Estimates, from a fitted model

Each compound, then its ML-estimated melting point [K]
K3LaCl6 (Fm-3m, No. 225) | 971
Nd5Ga3 | 1305
NNaSSi | 1321
Cu2SnPbS4 | 949
SmYb | 1155
Ca(SN)2 | 779
Zn3P2S6 | 1003
YTi | 1590